Rough figures, taken from calculations and perturbed at random

Task: estimate the approximate HSE06 result for a vacant O site beside an O vacancy in monoclinic HfO2.
Answer: transition level above valence band (0/-1) 5.08 eV

Q: What does approximate HSE06 give for Te on Si's site next to a vacancy of Si in diamond cubic Si (remark: the host may rearrange around v_Si(-2))?
A: The binding energy of the -2 complex is 2.7 eV.